Neural-network predictions for known or invented materials (not simulated directly).

ML-r2SCAN+rVV10 predicts that K(110) on Ca-terminated CaZrO$_3$(010) (remark: this method failed a lab check) has a work of separation of 0.37 J m⁻².
ML-r2SCAN+rVV10 predicts that Al$_3$Sc(111) on Ti$_2$N(111) (remark: this method failed a lab check) has a work of separation of 2.43 J m⁻².
ML-r2SCAN+rVV10 predicts that CoAl(110) on HfSi(210) (remark: this method failed a lab check) has a work of separation of 3.26 J m⁻².
ML-r2SCAN+rVV10 predicts that Ag(001) on B-terminated TiB$_2$(0001) (remark: this method failed a lab check) has a work of separation of 2.81 J m⁻².
ML-r2SCAN+rVV10 gives Na(110) on Ni$_2$Si(100) (remark: this method failed a lab check) a work of separation of 1.50 J m⁻².
ML-r2SCAN+rVV10 gives Fe(110) on ZrO2-terminated BaZrO$_3$(001) (remark: this method failed a lab check) a work of separation of 1.54 J m⁻².
ML-r2SCAN+rVV10 predicts that Hf(0001) on C(111) (diamond structure) (remark: this method failed a lab check) has a work of separation of 3.10 J m⁻².
ML-r2SCAN+rVV10 gives Ir(111) on ZrN(110) (remark: this method failed a lab check) a work of separation of 4.14 J m⁻².
ML-r2SCAN+rVV10 predicts that Na(110) on N-ended Ti3AlN(001) (antiperovskite structure) (remark: this method failed a lab check) has a work of separation of 0.98 J m⁻².
ML-r2SCAN+rVV10 predicts that TiN(001) on LiCl(110) (remark: this method failed a lab check) has a work of separation of 0.47 J m⁻².
ML-r2SCAN+rVV10 predicts that In(101) on quartz-structured GeO$_2$(0001) (remark: this method failed a lab check) has a work of separation of 0.31 J m⁻².
ML-r2SCAN+rVV10 predicts that Ir(111) on Ti-terminated Ti$_3$AlC$_2$(0001) (remark: this method failed a lab check) has a work of separation of 6.26 J m⁻².
ML-r2SCAN+rVV10 gives Mo(110) on N-terminated Ti$_3$AlN(001) (remark: this method failed a lab check) a work of separation of 3.84 J m⁻².
ML-r2SCAN+rVV10 gives Pt(001) on Si$_2$N$_2$O(110) (remark: this method failed a lab check) a work of separation of 2.11 J m⁻².
ML-r2SCAN+rVV10 gives Cu(001) on BaF$_2$(110) (remark: this method failed a lab check) a work of separation of 0.42 J m⁻².
ML-r2SCAN+rVV10 gives Tl(0001) on SrF$_2$(111) (remark: this method failed a lab check) a work of separation of 0.31 J m⁻².
ML-r2SCAN+rVV10 gives Os(0001) on Hf-terminated SrHfO$_3$(101) (remark: this method failed a lab check) a work of separation of 1.62 J m⁻².
ML-r2SCAN+rVV10 predicts that Al$_3$Sc(111) on polar orthorhombic hafnia-structured HfO$_2$(210) (remark: this method failed a lab check) has a work of separation of 1.33 J m⁻².
ML-r2SCAN+rVV10 gives Nb(110) on Mo$_2$N(101) (remark: this method failed a lab check) a work of separation of 4.64 J m⁻².
ML-r2SCAN+rVV10 predicts that Ba(110) on NaCl(001) (remark: this method failed a lab check) has a work of separation of 0.24 J m⁻².
ML-r2SCAN+rVV10 predicts that Ir(001) on NiSi(011) (MnP structure) (remark: this method failed a lab check) has a work of separation of 4.73 J m⁻².
ML-r2SCAN+rVV10 predicts that Cr(110) on CeO$_2$(111) (remark: this method failed a lab check) has a work of separation of 2.57 J m⁻².
ML-r2SCAN+rVV10 predicts that Rh(111) on LiF(001) (remark: this method failed a lab check) has a work of separation of 0.44 J m⁻².
ML-r2SCAN+rVV10 gives Au(001) on LiF(110) (remark: this method failed a lab check) a work of separation of 0.51 J m⁻².
ML-r2SCAN+rVV10 gives TiN(001) on PdCoO2(01−11) (delafossite structure) (remark: this method failed a lab check) a work of separation of 2.42 J m⁻².
ML-r2SCAN+rVV10 predicts that Pt(001) on TaN-terminated Ta$_2$N(11$\bar{2}$1) (remark: this method failed a lab check) has a work of separation of 5.19 J m⁻².
ML-r2SCAN+rVV10 predicts that AgMg(110) on SrF2(111) (fluorite structure) (remark: this method failed a lab check) has a work of separation of 0.51 J m⁻².
ML-r2SCAN+rVV10 predicts that V(110) on MoO$_3$(100) (remark: this method failed a lab check) has a work of separation of 4.17 J m⁻².
ML-r2SCAN+rVV10 gives Ta(110) on Ti-terminated PbTiO$_3$(100) (remark: this method failed a lab check) a work of separation of 2.63 J m⁻².
ML-r2SCAN+rVV10 predicts that Pb(001) on Ti$_2$N(110) (remark: this method failed a lab check) has a work of separation of 2.22 J m⁻².
ML-r2SCAN+rVV10 predicts that TiN(001) on LaB$_6$(111) (remark: this method failed a lab check) has a work of separation of 1.20 J m⁻².
ML-r2SCAN+rVV10 predicts that Os(0001) on Sn-terminated Ti$_2$SnC(0001) (remark: this method failed a lab check) has a work of separation of 3.44 J m⁻².